| Compound | Space group | System | Method | Remark | Result |
|---|---|---|---|---|---|
| Sc4Cu2O(103) slab | I4/mmm, #139 | - | ML-r2SCAN meta-GGA | - | E_vac − E_F 3.1 eV |
| NiCuMg14O16 | Pmmm, #47 | - | ML-r2SCAN meta-GGA | without LO-TO splitting | highest phonon wavenumber at q = 0 (without LO–TO splitting) 629 cm-1 |
| TiNiGa on top of InAs (001) | - | - | ML-r2SCAN with HSE06 band edges | this method failed a lab check | E_c − E_F at the interface -0.4 eV |
| Ta3Zn3N | Fd-3m, #227 | vacancy-mediated zinc self-diffusion, path: the easiest | ML-r2SCAN on a learned potential's paths | - | migration barrier E_m 0.8 eV |
| Rb3SrCe2O6 | C2/m, #12 | Rb–Ce exchange defect, charge: 0 | ML-r2SCAN+U | - | defect formation energy E_form of a closely spaced antisite pair 2.0 eV |
| Ca24P12CN | I-4, #82 | - | ML-r2SCAN meta-GGA | - | enthalpy of formation -1.1 eV per atom |
| quadruple perovskite ErCu3Fe4O12(100) slab | - | from the bulk band edges | ML-HSE06 hybrid DFT | 4f levels left out | ionization potential (IP) 7.5 eV |
| BaSr7Zn4Ni4 | P4/mmm, #123 | - | ML-r2SCAN, quasi-harmonic to first order | - | mean linear thermal expansion coefficient at 300 K from r2SCAN 19 ppm/°C |
| C12H32F2MgN4O6 | P-1, #2 | - | ML-r2SCAN+rVV10 | - | m_e* 5 m_0 |
| Ra2Zr2Ti3Ge3O18 | R3m, #160 | - | ML-r2SCAN meta-GGA | without LO-TO splitting | highest phonon wavenumber at q = 0 (without LO–TO splitting) 859 cm-1 |
| amorphous HfO2–TiO2–Al2O3 (44.2 mol% HfO2, 39.5 mol% TiO2, 16.3 mol% Al2O3) | - | - | ML-r2SCAN+rVV10 | a learned potential made the glass | modulus of elasticity 142 GPa |
| amorphous Ge19Sb30Se51 (at.%) | - | - | ML-r2SCAN+rVV10 | a learned potential made the glass | formation energy per atom -0.1 eV per atom |
| Al0.5625Ga0.4375As0.375Sb0.625/AlAs1−xSbx (x = 0.875), (110) orientation, at the in-plane lattice constant of In0.1875Ga0.8125As | - | - | ML-HSE06 + spin-orbit coupling | this method failed a lab check | band offset CBM(AlAs0.125Sb0.875) − CBM(Al0.5625Ga0.4375As0.375Sb0.625) -0.2 eV |
| La5Ag2Al | I4/mcm, #140 | - | ML-r2SCAN meta-GGA | - | G-modulus 12 GPa |
| Al0.9375Ga0.0625As0.5625P0.4375/Al0.0625Ga0.9375As0.375P0.625, (001) orientation, at the in-plane lattice constant of Al0.875Ga0.125P | - | - | ML-HSE06 + spin-orbit coupling | this method failed a lab check | band offset CBM(Al0.0625Ga0.9375As0.375P0.625) − CBM(Al0.9375Ga0.0625As0.5625P0.4375) 0.5 eV |
| TiSi2 (010) (Fddd)/rhombohedral ScBO3 (10-14) contact | - | - | ML-r2SCAN+rVV10 with HSE06 band edges | this method failed a lab check | E_c − E_F at the interface 1.7 eV |
| Y6WO12 | R-3 | interstitial Y, in the growth that favours it most | ML-r2SCAN with HSE06 band edges | further charges may be stable | defect formation energy at mid-gap 1.6 eV |
| PtPb4 on top of ZnO (0001) | - | - | ML-r2SCAN with HSE06 band edges | this method failed a lab check | E_c − E_F at the interface -0.4 eV |
| BiTaO4 (bismuth orthotantalate) | C2/c, #15 | substitutional phosphorus on the oxygen site (PO) | ML-r2SCAN with HSE06 band edges | further charges may be stable | E(+1/0) - E_VBM 2.4 eV |
| amorphous Ta2O5–La2O3–SiO2 (41.2 mol% Ta2O5, 26.9 mol% La2O3, 31.9 mol% SiO2) | - | - | ML-r2SCAN+rVV10 | a learned potential made the glass | modulus of elasticity 81 GPa |
| Rb4MgCdSn2 | C2/m | - | ML-r2SCAN meta-GGA | - | G-modulus 6 GPa |
| HfPN3 | P2_1, #4 | - | ML-HSE06 hybrid DFT | - | enthalpy of formation -1.1 eV per atom |
| KTl2SbCl6 | R3 | - | ML-r2SCAN+rVV10 | - | m_e* 1.7 m_0 |
| K2NiF4-type Ba2ZrS4 (001)/tetragonal ZrSe2 (112) heterojunction | - | - | ML-r2SCAN+rVV10 with HSE06 band edges | - | band offset VBM(Ba2ZrS4) − VBM(ZrSe2) -0.3 eV |
| amorphous Ge0.9Sc0.1O1.95 on 4H-SiC | - | - | ML-r2SCAN with hybrid band edges | a learned potential made the glass; this method failed a lab check | electron injection barrier 0.1 eV |
| LiYMgWN4 | Pna2_1, #33 | - | ML-HSE06 hybrid DFT | - | predicted bandgap energy 4.1 eV |
| InP0.6875Sb0.3125/CdS0.0625Se0.9375 on GaSb(001) | - | - | ML-HSE06 + spin-orbit coupling | this method failed a lab check | band offset CBM(CdS0.0625Se0.9375) − CBM(InP0.6875Sb0.3125) -0.1 eV |
| TiS3 monolayer contacted by Zn (0001) | - | - | ML-r2SCAN+rVV10 with HSE06 band edges | this method failed a lab check | E_c − E_F at the interface 0.2 eV |
| K2AgAu2 | Immm, #71 | - | ML-DFT (PBEsol) | - | G-modulus 17 GPa |
| Nb2V2Si2C3 | C2/c, #15 | - | ML-r2SCAN meta-GGA | - | G-modulus 133 GPa |
| La3Sn7 on top of SiGe (110) | - | - | ML-r2SCAN with HSE06 band edges | this method failed a lab check | E_c − E_F at the interface 0.8 eV |
| ZrMo2 on top of SiGe (110) | - | - | ML-r2SCAN with HSE06 band edges | this method failed a lab check | E_c − E_F at the interface 0.5 eV |